Estimates, from a fitted model

# ML-estimated optical dielectric constant; ML-estimated melting point [K]; ML-estimated total thermal conductivity [W m⁻¹ K⁻¹]
Mg0.87Fe0.13O, 3.2, 2214, 7.6
AlTe, 7.8, 1198, 7.9
BaPdO3, 5.3, 1567, 3.8
NbAgGeO5, 4.4, 1322, 1.4
Ba3NdRhO6, 4.7, 1975, 1.2
ScAlI6 [R-3], 4.6, 716, 0.8
MnAg2PbO4, 7.3, 1220, 1.3